compound; symmetry; functional; estimated band gap [eV]
La2NTeAt; #1; ML-HSE; 2.31
SrIn2F6; #15; ML-HSE; 4.10